amorphous B61Ge25Si14 oxide; ML-r2SCAN with HSE06's shift (remark: a learned potential made the glass; this method failed a lab check); estimated Tauc gap energy ET: 6.30 eV
melt-quenched amorphous germanium-arsenic-sulfur (52 at.% Ge, 4 at.% As and 44 at.% S); ML-r2SCAN with HSE06's shift (remark: a learned potential made the glass; this method failed a lab check); estimated Tauc gap energy ET: 0.76 eV
amorphous Zn47W21Fe19Sn13 oxide; ML-r2SCAN with HSE06's shift (remark: a learned potential made the glass; this method failed a lab check); estimated Tauc gap energy ET: 3.72 eV
amorphous Ti60P23Bi17 oxide; ML-r2SCAN with HSE06's shift (remark: a learned potential made the glass; this method failed a lab check); estimated Tauc gap energy ET: 3.99 eV
amorphous Hf49Nb35Al16 oxide; ML-r2SCAN with HSE06's shift (remark: a learned potential made the glass; this method failed a lab check); estimated Tauc gap energy ET: 4.36 eV
amorphous Si63Ti16P14Pb7 oxide; ML-r2SCAN with HSE06's shift (remark: a learned potential made the glass; this method failed a lab check); estimated Tauc gap energy ET: 4.59 eV
melt-quenched amorphous silver-arsenic-sulfur (65 at.% Ag, 25 at.% As and 10 at.% S); ML-r2SCAN with HSE06's shift (remark: a learned potential made the glass; this method failed a lab check); estimated Tauc gap energy ET: 1.10 eV
melt-quenched amorphous Si23Al5.3B5Y2.1O64.6; ML-r2SCAN with HSE06's shift (remark: a learned potential made the glass; this method failed a lab check); estimated Tauc gap energy ET: 6.89 eV
melt-quenched amorphous arsenic-antimony-tellurium-selenium (20 at.% As, 17 at.% Sb, 57 at.% Te and 6 at.% Se); ML-r2SCAN with HSE06's shift (remark: a learned potential made the glass; this method failed a lab check); estimated Tauc gap energy ET: 0.64 eV
melt-quenched amorphous Si25.6Ca13.7B4.9O22.9N32.9; ML-r2SCAN with HSE06's shift (remark: a learned potential made the glass; this method failed a lab check); estimated Tauc gap energy ET: 4.80 eV
melt-quenched amorphous indium-arsenic-tellurium-selenium (17 at.% In, 4 at.% As, 4 at.% Te and 75 at.% Se); ML-r2SCAN with HSE06's shift (remark: a learned potential made the glass; this method failed a lab check); estimated Tauc gap energy ET: 1.19 eV
melt-quenched amorphous germanium-tellurium-selenium (23 at.% Ge, 49 at.% Te and 28 at.% Se); ML-r2SCAN with HSE06's shift (remark: a learned potential made the glass; this method failed a lab check); estimated Tauc gap energy ET: 0.87 eV
melt-quenched amorphous Al19Hf7.7Ti6.9Zr2.9O63.5; ML-r2SCAN with HSE06's shift (remark: a learned potential made the glass; this method failed a lab check); estimated Tauc gap energy ET: 4.39 eV
melt-quenched amorphous lanthanum-antimony-selenium-sulfur (38 at.% La, 22 at.% Sb, 21 at.% Se and 19 at.% S); ML-r2SCAN with HSE06's shift (remark: a learned potential made the glass; this method failed a lab check); estimated Tauc gap energy ET: 1.69 eV
melt-quenched amorphous Si19.3W15.1O28.9N36.7; ML-r2SCAN with HSE06's shift (remark: a learned potential made the glass; this method failed a lab check); estimated Tauc gap energy ET: 3.25 eV
melt-quenched amorphous Al29.5Si5.8Y3.5O61.2; ML-r2SCAN with HSE06's shift (remark: a learned potential made the glass; this method failed a lab check); estimated Tauc gap energy ET: 5.99 eV
amorphous La47Al28Hf25 oxynitride with 40% N; ML-r2SCAN with HSE06's shift (remark: a learned potential made the glass; this method failed a lab check); estimated Tauc gap energy ET: 3.46 eV
melt-quenched amorphous Ba23Bi8.3W8.3O60.4; ML-r2SCAN with HSE06's shift (remark: a learned potential made the glass; this method failed a lab check); estimated Tauc gap energy ET: 3.86 eV
melt-quenched amorphous Si15.3P10.8Ti4.1B1.6O68.2; ML-r2SCAN with HSE06's shift (remark: a learned potential made the glass; this method failed a lab check); estimated Tauc gap energy ET: 4.53 eV
amorphous Ni53Hf47 oxide; ML-r2SCAN with HSE06's shift (remark: a learned potential made the glass; this method failed a lab check); estimated Tauc gap energy ET: 4.58 eV
melt-quenched amorphous indium-germanium-arsenic-antimony (17 at.% In, 18 at.% Ge, 21 at.% As and 44 at.% Sb); ML-r2SCAN with HSE06's shift (remark: a learned potential made the glass; this method failed a lab check); estimated Tauc gap energy ET: 0.27 eV
amorphous Te46Mg44Ti10 oxide; ML-r2SCAN with HSE06's shift (remark: a learned potential made the glass; this method failed a lab check); estimated Tauc gap energy ET: 3.89 eV
melt-quenched amorphous tin-tellurium (34 at.% Sn and 66 at.% Te); ML-r2SCAN with HSE06's shift (remark: a learned potential made the glass; this method failed a lab check); estimated Tauc gap energy ET: 0.32 eV
melt-quenched amorphous La15Hf10.6Pb7.5Bi6.3O60.6; ML-r2SCAN with HSE06's shift (remark: a learned potential made the glass; this method failed a lab check); estimated Tauc gap energy ET: 3.31 eV
melt-quenched amorphous Ta22.6La5Y3.4O69; ML-r2SCAN with HSE06's shift (remark: a learned potential made the glass; this method failed a lab check); estimated Tauc gap energy ET: 4.82 eV
melt-quenched amorphous germanium-arsenic-tellurium (29 at.% Ge, 52 at.% As and 19 at.% Te); ML-r2SCAN with HSE06's shift (remark: a learned potential made the glass; this method failed a lab check); estimated Tauc gap energy ET: 0.54 eV
melt-quenched amorphous Si23.9P6.2La2.6O67.3; ML-r2SCAN with HSE06's shift (remark: a learned potential made the glass; this method failed a lab check); estimated Tauc gap energy ET: 6.88 eV
melt-quenched amorphous Si21.5Al10.8Ca7.6O46.9N13.2; ML-r2SCAN with HSE06's shift (remark: a learned potential made the glass; this method failed a lab check); estimated Tauc gap energy ET: 5.59 eV
melt-quenched amorphous Hf14Al11.4La6.3Zr5.2O59.3N3.8; ML-r2SCAN with HSE06's shift (remark: a learned potential made the glass; this method failed a lab check); estimated Tauc gap energy ET: 4.67 eV
melt-quenched amorphous gallium-tin-sulfur (19 at.% Ga, 16 at.% Sn and 65 at.% S); ML-r2SCAN with HSE06's shift (remark: a learned potential made the glass; this method failed a lab check); estimated Tauc gap energy ET: 1.57 eV
melt-quenched amorphous Ge27.9B6.5O65.6; ML-r2SCAN with HSE06's shift (remark: a learned potential made the glass; this method failed a lab check); estimated Tauc gap energy ET: 5.23 eV
melt-quenched amorphous germanium-selenium-sulfur (35 at.% Ge, 56 at.% Se and 9 at.% S); ML-r2SCAN with HSE06's shift (remark: a learned potential made the glass; this method failed a lab check); estimated Tauc gap energy ET: 1.52 eV